rubidium potassium uranium chloride (RbKUCl6) in #163 by ML-r²SCAN+U+rVV10 → splitting between the top valence band and the next same-spin band 0.000 eV
Hf2CN in R-3m by ML-r²SCAN → imaginary part of the interband dielectric function at 1 eV 3.29
TbSBr in #52 by ML-r²SCAN+rVV10 (remark: 4f levels left out) → predicted direct band gap deformation potential ∂E_g,dir/∂ln V 1.98 eV
Y3Ti2Ga7Cu9B2Ru5 in #127 by ML-r²SCAN → spectral width of the hyperbolic regime 0.000 eV